Learned estimates of DFT results

We ran ML-r²SCAN on Sr2FePtN in P4/mmm and found that its cohesive energy is 4.4 eV/atom.
When La12TaFeS4 in P-62m is calculated with ML-r²SCAN+rVV10, the states at Fermi level with spin-orbit coupling is 0.9 per eV per atom.
When Ba₄ZrAl₂Pd₄ in P4/mmm is calculated with ML-r²SCAN, the resistivity times mean free path is 31 ×10⁻¹⁶ Ω m².
We ran ML-r²SCAN+U on Co₂Hf₃O₈ in P4₃32 and found that its magnetisation is 0.01 T.
When a Pb(001)/NaCl(110) stack is calculated with ML-r²SCAN+rVV10 (remark: this method failed a lab check), the contact angle is 115 degrees.
When Mo₆Ga₃₁ in P-1 is calculated with ML-r²SCAN, the reflectance (450 nm) is 58 %.
When Ta₃NiAgTe₄Se₄ in P-1 is calculated with ML-r²SCAN+rVV10, the elastic constant (C33) is 85 GPa.
When In₉Ge₂Te in P4/mmm is calculated with ML-r²SCAN, the permittivity at 633 nm (ε1) is -29.
When Hf₃Ge₂Se₈ in C2/m is calculated with ML-r²SCAN shifted to the HSE06 gap, the refractive index at long wavelengths is 3.4.
We ran ML-r²SCAN on Sc₃Pt₄Al in P4/mmm and found that its reflectance (dip in reflectance) is 26 %.
We ran ML-r²SCAN on Cu₈Sn₃ in P6/m and found that its reflectance (450 nm) is 62 %.
When RbGa₃Te₄ in Pbam is calculated with ML-r²SCAN+rVV10 shifted to the HSE06 gap, the birefringence at long wavelengths is 0.16.
When HfV4SiO14 in P-1 is calculated with ML-r²SCAN, the largest spin moment within a sphere is 0.8 μB.
We ran ML-r²SCAN+U and HSE06 on Ra₂ErMoO₆ in P2₁/c and found that its electronic polarisability is 21 Å³ per formula unit.
We ran ML-r²SCAN + SOC on Si15H16N2O3Mo in P-1 and found that its valence spin splitting coefficient α is 0.000 eV Å.
We ran ML-r²SCAN on Na₇Np₄In₈CuSn₂S₁₄ in P2₁2₁2₁ and found that its cohesive energy is 3.8 eV/atom.